A machine-learned model estimated all of the following values to approximate the stated functional; they are not calculations or measurements. Some random noise has been added.

The surrogate HSE06 Eb for neutral pair from neutral constituents (positive = bound) for the La_In-Li_In associate in cubic indium oxide is about 0.5 eV.
At the surrogate HSE06 level, the E_b (neutral defects, positive = bound) for Mn on C's site next to Sn on C's site in C (Fd-3m) is about 2.0 eV.
For reference, the surrogate HSE06 E_bind (> 0 is attractive) for neutral pair from neutral constituents for the tungsten–copper complex (W_{i}–Cu_{i}) in CuAu-type In0.5Ga0.5As (ordered alloy) is 0.6 eV.
Here the binding energy for a complex of arsenic substituting for S and a single palladium atom replacing W at nearest-neighbour separation in monolayer WS2 (remark: all defects neutral) is given by surrogate HSE06 as 1.4 eV.
For reference, the surrogate HSE06 binding energy (positive if they attract) (between neutral defects) for a defect pair of an Au substitutional on Si and a F substitutional on C in 3C-SiC is 4.18 eV.
Modelling Auᵢ–Crᵢ in C-type scandium oxide with surrogate HSE06, one finds that the binding energy (neutral defects, positive if bound) is about 2.7 eV.
For Mo on Cd's site next to O on Te's site in zinc-blende CdTe (F-43m), the pairing energy (neutral pair from neutral constituents, energy released on pairing) expected from surrogate HSE06 is 1.10 eV.
The complex binding energy for neutral pair from neutral constituents (isolated defects minus complex) obtained with surrogate HSE06 for the Pt_Ti–P_O center in rutile titania is 1.8 eV.
Note that the surrogate HSE06 E$_{bind}$ (positive if bound) for neutral defects for Bi on Sc's site next to Cr on Sc's site in cubic Sc2O3 (Ia-3) is 0.55 eV.
In this work, the binding energy (positive if they attract) (between neutral defects) for B on Si's site next to interstitial Ag in Si2N2O (Cmc21) at the surrogate HSE06 level is about 5.1 eV.
Evaluating the binding energy (positive if they attract) (between neutral defects) for a C substitutional on Hf paired with a Se substitutional on O in monoclinic HfO2 (P2_1/c, #14) with surrogate HSE06 gives about 2.16 eV.
Here the E_bind (neutral pair from neutral constituents, energy released on pairing) for the Nb_i-Zr_i associate in monoclinic zirconia is given by surrogate HSE06 as about -0.5 eV.
